# Estimates from a network trained on simulations for real and hypothetical materials

With ML-r2SCAN meta-GGA, we obtain for Ba₃Sr₃Zr₃Pd₈ (P4₂22) a permittivity at 633 nm (ε2) of 12.8.